Surrogate-model predictions for known or invented materials.

Within ML-HSE06+D3, tetragonal PdCuSi₂P₄ (No. 121) is found to have an estimated Eg of 0.00 eV.
orthorhombic GaTb₂Te (No. 63) was studied in ML-HSE06 (remark: 4f levels left out), where its estimated Eg equals 0.00 eV.
Within ML-HSE06, Cd3Zn3(BO3)4 (R3) is found to have an estimated Eg of 3.85 eV.
Na2TcCl6 (R-3) was studied in ML-HSE06, where its estimated Eg equals 3.14 eV.
orthorhombic CuMgLiHO₄ (No. 47) was studied in ML-HSE06, where its estimated Eg equals 1.97 eV.
Within ML-HSE06+D3, monoclinic V₂IrS₆ (No. 8) is found to have an estimated Eg of 0.73 eV.
orthorhombic SrZnO₂ (strontium zinc oxide) (No. 62) was studied in ML-DD-r2SCANH with spin-orbit coupling, where its estimated Eg equals 5.02 eV.
triclinic Mg₂Ca₃Ge₆S₁₁ (No. 1) was studied in ML-HSE06, where its estimated Eg equals 1.77 eV.
Within ML-HSE06, RhCo2 (C2/m) is found to have an estimated Eg of 0.00 eV.
Within ML-HSE06, orthorhombic TiRb₃Cs₃BF₁₂ (No. 20) is found to have an estimated Eg of 3.48 eV.
Within ML-GW (G0W0@r2SCAN), triclinic Sn₃In₆VTa₃Li₄O₂₇ (No. 1) is found to have an estimated Eg of 4.07 eV.
trigonal Cu₂SrI₂O₄ (No. 164) was studied in ML-HSE06, where its estimated Eg equals 0.00 eV.
monoclinic NiMgGd₂O₆ (No. 14) was studied in ML-GW (G0W0@r2SCAN), where its estimated Eg equals 3.01 eV.
Within ML-HSE06, triclinic CuW₁₂Al₇O₄₈ (No. 1) is found to have an estimated Eg of 2.35 eV.
monoclinic PuCd₂F₈ (No. 5) was studied in ML-HSE06, where its estimated Eg equals 3.86 eV.
trigonal AlInBeSiS₆ (No. 144) was studied in ML-HSE06, where its estimated Eg equals 3.37 eV.
tetragonal Al₂MgSe₄ (No. 82) was studied in ML-DD-r2SCANH with spin-orbit coupling, where its estimated Eg equals 4.42 eV.
monoclinic TiHfLi₄O₆ (No. 5) was studied in ML-HSE06, where its estimated Eg equals 5.06 eV.
cubic Pa₂SrN₄ (No. 227) was studied in ML-HSE06, where its estimated Eg equals 3.12 eV.
monoclinic VCaRbCl₆ (No. 15) was studied in ML-HSE06, where its estimated Eg equals 2.98 eV.
Within an ML model of an optimally tuned hybrid, hexagonal ordered Sc₀.₅Ga₀.₅N (No. 186) is found to have an estimated Eg of 3.91 eV.
Within ML-HSE06, BaOs2O8 (C2/m) is found to have an estimated Eg of 0.81 eV.
Within an ML model of an optimally tuned hybrid with spin-orbit coupling, CaZrCO5 (P-1) is found to have an estimated Eg of 6.96 eV.
KAlTe2 (C2/c) was studied in ML-DD-r2SCANH with spin-orbit coupling, where its estimated Eg equals 3.39 eV.